| Formula | Symmetry | Theory | Energy of formation [eV/atom] |
|---|---|---|---|
| GaSr<sub>12</sub>Ba<sub>5</sub> | Cmmm | ML-r2SCAN | -0.02 |